Estimates from a network trained on simulations for known or invented materials (not first-principles results):

ML-DD-RSH-CAM run on orthorhombic CaTiTeO6 [#33], titanium antisite on the calcium site (remark: further charges may be stable) finished: transition level above valence band (0/-1) = 4.93 eV
ML-r²SCAN run on YRh [Pm-3m] finished: plasma frequency = 4.64 eV